Within ML-r2SCAN+rVV10, ordered Ba₀.₂₅Sr₀.₅Ca₀.₂₅S (#10) is found to have a mean sound speed of 3.37 km/s.

Ca2Pd3As2 (C2/m) was studied in ML-DFT (r2SCAN), where its mean sound speed equals 2.41 km/s.

LaRh₄In₈ (#139) was studied in ML-DFT (r2SCAN), where its mean sound speed equals 2.50 km/s.

Within ML-DFT (r2SCAN), Sc₂Rh₅Al (#38) is found to have a mean sound speed of 3.19 km/s.

BaIr2As2 (I4/mmm) was studied in ML-DFT (r2SCAN), where its mean sound speed equals 2.35 km/s.

Cu₅V (#38) was studied in ML-DFT (r2SCAN), where its mean sound speed equals 2.89 km/s.

Within ML-DFT (r2SCAN), Ac2FePb2 (Cmmm) is found to have a mean sound speed of 1.72 km/s.

Within ML-DFT (r2SCAN), W₃P₂ (#39) is found to have a mean sound speed of 3.46 km/s.

Within ML-DFT (r2SCAN), Cu3Zn4 (I-43m) is found to have a mean sound speed of 2.88 km/s.

W₂Au (#67) was studied in ML-DFT (r2SCAN), where its mean sound speed equals 2.31 km/s.

GaCrLaO₆ (#102) was studied in ML-r2SCAN+U, where its mean sound speed equals 3.41 km/s.

ordered Ce₂Al₀.₅Ga₂.₅ (#62) was studied in ML-DFT (r2SCAN), where its mean sound speed equals 2.67 km/s.

Within ML-r2SCAN+rVV10, ordered Sc₂Se₀.₂₅Te₀.₇₅ (#166) is found to have a mean sound speed of 3.02 km/s.

Within ML-DFT (r2SCAN), Ca₅Rh (#65) is found to have a mean sound speed of 2.63 km/s.

Within ML-DFT (r2SCAN), ZrO2Cd (Fm-3m) is found to have a mean sound speed of 3.06 km/s.

Within ML-DFT (r2SCAN), GaCoBIr4 (C2/m) is found to have a mean sound speed of 2.89 km/s.

Within ML-DFT (r2SCAN), Sr6TiIn2Sn3Pt12 (Cmcm) is found to have a mean sound speed of 1.94 km/s.

Ca₆Ta₂O₁₁ (#1) was studied in ML-DFT (r2SCAN), where its mean sound speed equals 3.90 km/s.

BaAl2SiS6 (C2/c) was studied in ML-r2SCAN+rVV10, where its mean sound speed equals 2.42 km/s.

Na₃CeY₂O₆ (#12) was studied in ML-r2SCAN+U, where its mean sound speed equals 3.74 km/s.

Within ML-DFT (r2SCAN), SrPt₂Ge₂ (#129) is found to have a mean sound speed of 1.85 km/s.

Within ML-r2SCAN+rVV10, Sb4O5Br2 (P21/c) is found to have a mean sound speed of 1.95 km/s.

Within ML-r2SCAN+rVV10, C₁₆H₁₅N₃ (#2) is found to have a mean sound speed of 2.20 km/s.

RhPd₄Ga₅ (#123) was studied in ML-DFT (r2SCAN), where its mean sound speed equals 2.09 km/s.